Estimated by a model fitted to DFT

formula	theory	remark	work of separation W_sep [J/m^2]
Pnma Pt2Ge3(201) on Fm-3m Rb2PtCl6(100)	ML-predicted r2SCAN+rVV10	this method failed a lab check: work of separation	0.33
α-Co2Si(101) covered by orthorhombic YSi(111)	ML-predicted r2SCAN+rVV10	-	3.45
tetragonal NbTe4(110) covered by tetragonal FePt(101)	ML-predicted r2SCAN+rVV10	-	1.4
I4/m Nb21S8(100) on Pm-3m TmIn3(111)	ML-predicted r2SCAN+rVV10	-	2.24
P213 CoSi(110) on Fm-3m Au(111)	ML-predicted r2SCAN+rVV10	-	2.45
rhombohedral Bi2Se3(0001) covered by tetragonal Ba2OTe(001)	ML-predicted r2SCAN+rVV10	-	0.37
cubic pyrochlore Ca2Nb2O7(110) covered by face-centered cubic Al(111)	ML-predicted r2SCAN+rVV10	this method failed a lab check: work of separation	0.69
3C-Ag(110) covered by monoclinic ZrTe3(001)	ML-predicted r2SCAN+rVV10	-	1.04
cubic Bi4Si3O12(110) covered by cubic LaS(100)	ML-predicted r2SCAN+rVV10	this method failed a lab check: work of separation	1.14
tetragonal Sn(100) covered by orthorhombic Cu3Ge(100)	ML-predicted r2SCAN+rVV10	-	1.57
tetragonal SrGa4(112) covered by hexagonal TiB2(10-12)	ML-predicted r2SCAN+rVV10	-	2.58
rhombohedral SmSI(0001) covered by rhombohedral Ba3Nb2O8(01-12)	ML-predicted r2SCAN+rVV10	-	0.3
C54 RuAl2(001) covered by orthorhombic Na2PtO2(001)	ML-predicted r2SCAN+rVV10	-	0.97
hexagonal MoSe2(0001) covered by orthorhombic CsS(010)	ML-predicted r2SCAN+rVV10	-	0.25
tetragonal VNi3(001) covered by cubic TaIr3(100)	ML-predicted r2SCAN+rVV10	-	5.8
cubic NbO(100) covered by hexagonal PtSn(10-11)	ML-predicted r2SCAN+rVV10	-	3.38